Machine-learning estimates, not calculations

monoclinic ZrO2, extra Ni atom between lattice sites next to Cl on the O sublattice by estimated HSE06 (remark: shallow levels aren't counted) -> depth of the +2/+1 level below the CBM 2.29 eV
beta-Ga2O3 in C2/m, one Li atom in an interstitial position as a nearest neighbour of substitutional C on the Ga site by estimated HSE06 (remark: shallow levels aren't counted) -> CBM-referenced depth of ε(+3/+2) 4.1 eV
diamond cubic Si in Fd-3m, Au substituting for Si immediately neighbouring one Au atom in place of a host Si atom by estimated HSE06 (remark: shallow levels aren't counted) -> -1/-2 transition level relative to the CBM (downward) 0.16 eV
α-Al2O3, Ge_Al substitution next to Ta at an Al site by ML-estimated HSE06 (remark: shallow levels aren't counted) -> +1/0 transition level relative to the CBM (downward) 2.88 eV
β-Si3N4, 1NN complex of As on the N sublattice with a single Si vacancy by ML-HSE06 (remark: shallow levels aren't counted) -> CBM-referenced depth of ε(+2/0) 4.34 eV
zincite (ZnO), nearest-neighbor pair of Li on the Zn site and substitutional Ca on the Zn sublattice by ML-estimated HSE06 (remark: shallow levels aren't counted) -> 0/-1 transition level relative to the CBM (downward) 2.24 eV
C-type Y2O3, Sc in place of one Y atom paired with W on the Y site by estimated HSE06 (remark: shallow levels aren't counted) -> 0/-1 level below the conduction band minimum 0.62 eV
tetragonal SrTiO3, Fe substituting for Ti as a nearest neighbour of Hf occupying one Sr site by estimated HSE06 (remark: shallow levels aren't counted) -> charge transition level (+4/+3) below the conduction band minimum 3.08 eV
germanium, nearest-neighbour pair of the H_i defect and an interstitial Ni atom by ML-estimated HSE06 (remark: shallow levels aren't counted) -> distance of the +1/-1 level below the conduction band 0.43 eV
4H-SiC, substitutional Mg on the Si sublattice next to a F_i interstitial by ML-HSE06 (remark: shallow levels aren't counted) -> +1/0 transition level relative to the CBM (downward) 2.62 eV
rhombohedral LaAlO3, iron on the aluminum site next to a vacancy on the oxygen site by estimated HSE06 (remark: shallow levels aren't counted) -> ε(+3/+2) measured down from the conduction band edge 4.69 eV
diamond, interstitial C beside a Sc atom occupying a C site by ML-predicted HSE06 (remark: shallow levels aren't counted) -> depth of the +1/0 level below the CBM 3.57 eV
B1 MgO, sodium atom occupying a magnesium site next to an extra, interstitial fluorine atom by ML-estimated HSE06 (remark: shallow levels aren't counted) -> 0/-1 thermodynamic level below the CBM 5.31 eV
wurtzite AlN, Sn on Al's site next to Ti on Al's site by ML-predicted HSE06 (remark: shallow levels aren't counted) -> E_C − ε(-1/-2) 0.18 eV
zinc-blende ZnSe, substitutional Ti on the Zn site next to Na substituting for Zn by ML-estimated HSE06 (remark: shallow levels aren't counted) -> distance of the 0/-1 level below the conduction band 0.41 eV
baddeleyite-type HfO2, V_O-Li_i pair by estimated HSE06 (remark: shallow levels aren't counted) -> transition level below conduction band (+1/0) 0.93 eV
zinc-blende InP, Ga_P-Sn_In pair by ML-HSE06 (remark: shallow levels aren't counted) -> transition level below conduction band (0/-1) 0.54 eV
wurtzite GaN in P63mc, nearest-neighbor pair of Sn substituting for Ga and a Cu_Ga substitution by estimated HSE06 (remark: shallow levels aren't counted) -> charge transition level (+1/0) below the conduction band minimum 2.91 eV
hexagonal La2O3 in P-3m1, Al on La's site next to B on La's site by ML-HSE06 (remark: shallow levels aren't counted) -> -2/-3 transition level relative to the CBM (downward) 0.4 eV
cubic BN, one Fe atom in an interstitial position adjacent to Ni occupying one B site by ML-predicted HSE06 (remark: shallow levels aren't counted) -> depth of the +2/+1 level below the CBM 5.62 eV
c-In2O3, nearest-neighbour pair of one Ga atom in place of a host In atom and Li substituting for In by ML-estimated HSE06 (remark: shallow levels aren't counted) -> E_C − ε(+1/0) 1.88 eV
ZB GaAs, nearest-neighbor pair of a Fe atom at an interstitial site and interstitial Fe by ML-estimated HSE06 (remark: shallow levels aren't counted) -> +1/0 thermodynamic level below the CBM 0.58 eV
α-BeO, Cl-on-O substitution with the N interstitial as its nearest neighbour by ML-predicted HSE06 (remark: shallow levels aren't counted) -> +3/+2 transition level relative to the CBM (downward) 9 eV
anatase (TiO2), single Co interstitial directly beside the C interstitial by ML-predicted HSE06 (remark: shallow levels aren't counted) -> distance of the +3/+1 level below the conduction band 0.46 eV
zinc-blende SiGe, nearest-neighbour configuration of one C atom in place of a host Ge atom and interstitial H, an ordered alloy by surrogate HSE06 (remark: shallow levels aren't counted) -> transition level below conduction band (+1/0) 0.81 eV
fluorite CeO2, Al on Ce's site next to Si on Ce's site by ML-predicted HSE06 (remark: shallow levels aren't counted) -> charge transition level (+2/+1) below the conduction band minimum 2.8 eV
alpha-quartz SiO2, beryllium replacing a silicon atom paired with an oxygen atom at an interstitial site by ML-HSE06 (remark: shallow levels aren't counted) -> E_C − ε(+2/+1) 7.56 eV
Si2N2O in Cmc21, Ca on the Si sublattice as a nearest neighbour of N at a site normally held by O by ML-estimated HSE06 (remark: shallow levels aren't counted) -> depth of the 0/-1 level below the CBM 4.58 eV
zinc-blende ZnS in F-43m, complex of a Te_S substitution and a Ni atom at an interstitial site by estimated HSE06 (remark: shallow levels aren't counted) -> CBM-referenced depth of ε(+2/+1) 2.64 eV
quartz-type GeO2, S on O's site next to Si on Ge's site by ML-HSE06 (remark: shallow levels aren't counted) -> distance of the +2/+1 level below the conduction band 4.17 eV